Neural-network predictions for materials that may not exist (not first-principles results).

When InTlF$_{6}$ (P2$_{1}$/m, no. 11) is calculated with ML-r2SCAN (remark: without LO-TO splitting), the highest optical phonon frequency at Γ is 561 cm-1.

We ran ML-r2SCAN+U on BaMnP2O7 (P21/c) (remark: without LO-TO splitting) and found that its highest optical phonon frequency at Γ is 1201 cm-1.

We ran ML-r2SCAN on InCu$_{6}$O$_{8}$Cl (Fm$\bar{3}$m, no. 225) (remark: without LO-TO splitting) and found that its highest optical phonon frequency at Γ is 649 cm-1.

When K2Ti12O25 (P1) is calculated with ML-HSE06 (remark: without LO-TO splitting), the highest optical phonon frequency at Γ is 959 cm-1.

When ZnSbO$_{3}$F (P$\bar{1}$, no. 2) is calculated with ML-r2SCAN (remark: without LO-TO splitting), the highest optical phonon frequency at Γ is 800 cm-1.

We ran ML-HSE06 on TaNiLi$_{2}$Se$_{4}$ (P$\bar{4}$2m, no. 111) (remark: without LO-TO splitting) and found that its highest optical phonon frequency at Γ is 395 cm-1.

We ran ML-r2SCAN+U on CrAlGa$_{2}$O$_{6}$ (R3, no. 146) (remark: without LO-TO splitting) and found that its highest optical phonon frequency at Γ is 716 cm-1.

We ran ML-r2SCAN on CuCaP$_{2}$O$_{7}$ (P2$_{1}$/c, no. 14) (remark: without LO-TO splitting) and found that its highest optical phonon frequency at Γ is 1210 cm-1.

We ran ML-r2SCAN on Na$_{2}$GeO$_{2}$ (P2$_{1}$2$_{1}$2$_{1}$, no. 19) (remark: without LO-TO splitting) and found that its highest optical phonon frequency at Γ is 716 cm-1.

When YBr3 (R-3) is calculated with ML-r2SCAN+rVV10 (remark: without LO-TO splitting), the highest optical phonon frequency at Γ is 220 cm-1.

When V$_{7}$Al$_{8}$TaO$_{32}$ (C2/m, no. 12) is calculated with ML-r2SCANh (remark: without LO-TO splitting), the highest optical phonon frequency at Γ is 1036 cm-1.

When Mo$_{2}$Sb$_{2}$O$_{11}$ (R32, no. 155) is calculated with ML-HSE06 (remark: without LO-TO splitting), the highest optical phonon frequency at Γ is 1032 cm-1.